Estimates from a network trained on simulations (not calculations):

At the ML-r2SCAN with HSE06 band edges level, N on O's site in B2Ge2O5S2 (I4/mmm) (remark: further charges may be stable) shows an acceptor ionization energy (-/0) of 1.6 eV.